Compound	Space group	Functional	Result
Sc₂SnSb	Cmcm	ML-r2SCAN+rVV10	worst-axis resistivity scaling figure of merit ρ_0 × λ 52 ×10⁻¹⁶ Ω m²
Y₂Zn₃Si	C2/m	ML-r2SCAN	minimum plasma energy ħω_p 2.87 eV